C solute in Al at 700 K was studied in ML-DFT (r2SCAN), where its intergranular segregation free energy equals -0.46 eV.